Formula; Symmetry; Method; Onset of direct absorption at 10 per μm [eV]
Cd2Si3Se8; P-4, tetragonal; ML-r2SCAN shifted to the HSE06 gap; 3.66